Estimates, from a fitted model

Under ambient conditions, ZnCuSF has an ML-estimated work function of 5.11 eV.